compound; symmetry; theory; lowest-energy plasmon [eV]
Ge₃P₆Pd₄Pt₂; I4/mmm; ML-r2SCAN; 18.7
Ru₂Ni₄Zn₅Be₉; Pmm2; ML-r2SCAN; 18.0
Sc₄PdEr; Pbam; ML-r2SCAN; 12.3
RuPtTi; Pnma; ML-r2SCAN; 11.8
Pt₂SrLa₂; C2/m; ML-r2SCAN; 10.4
PtNi₆InLu₂; Imm2; ML-r2SCAN; 12.8
Li7SrCo10Al12; P4/nmm; ML-r2SCAN; 14.8
Pd3Au5; Cmmm; ML-r2SCAN; 23.7
Mg₄BaGe₄; P4₂/nmc; ML-r2SCAN; 12.7
La2TiNi4Mn3; P-4m2; ML-r2SCAN; 12.4
Ca₃SbRh₄; P4/mmm; ML-r2SCAN; 12.0
Sr2GaFeCoN3; P21/m; ML-r2SCAN; 11.6
Eu2NiH6; Fm-3m; ML-r2SCAN; 10.7
Cu₄Tm₃Ge₄; Immm; ML-r2SCAN; 16.1
Nb₄CB₃; P6₃/mmc; ML-r2SCAN; 22.0
Ta₂HfSb; Cmcm; ML-r2SCAN; 19.7